Estimates, from a fitted model

Columns: ML-estimated lattice constant c [Å]; ML-estimated Debye temperature [kelvins]; ML-estimated enthalpy of formation ΔH_f [eV/atom]
Ce₀.₄Pr₀.₆Cu₂.₂Ge₂ (I4/mmm) 11.21 322 -0.52
Hf2Co12P7 (P-6) 3.304 450 -0.76
FeBH5O5CoCl6 (P3c1) 9.89 264 -1.2
Ge₂Mo₅P (I4/mcm) 6.41 438 -0.30
AgBSe₂ (I4̄2d) 9.37 218 -0.17
LaHI (P4/nmm) 11.54 189 -1.3
W₂Pt (I4/mmm) 8.01 348 -0.12
Cu₂MnSr₂Se₂O₂ (I4/mmm) 18.78 245 -1.7
Nd₁.₉₅Ce₀.₀₅CdO₄ (I4/mmm) 16.24 352 -3.0
SnCo₂Ge₂ (P4/mbm) 6.05 348 -0.16
Cu2ZnSn0.17Ge0.83Se4 (I-4) 11.03 262 -0.46
CaH₂CS₄ (P3₁) 8.43 260 -0.67
HoPTeO (P4/nmm) 12.42 226 -2.0
SnPt₂La₂ (P4/mbm) 4.056 207 -1.1
Ca0.2O4Sr0.8W (I41/a) 12.58 314 -2.8
RbFeW₂O₈ (P3̄m1) 7.47 253 -2.1
Zn₀.₆₄Cd₀.₃₆Cu₂GeSe₄ (I4̄2m) 11.86 253 -0.44
Mn₁₀Ge₃O₁₆ (R3̄m) 10.99 483 -2.1
ZrNi3N2 (P6/mmm) 5.003 451 -0.60
Ca7Si3BH3O16 (P63mc) 9.05 536 -3.0
PtBi₂SrO₅ (P4/mbm) 6.09 252 -1.6
Sn₀.₈Mn₀.₂O₂ (P4₂/mnm) 5.83 558 -1.9
Ir₀.₄₄Co₀.₅₆O₂ (P4₂/mnm) 4.512 470 -1.0
Na3NdSb2 (P-3m1) 8.48 242 -0.78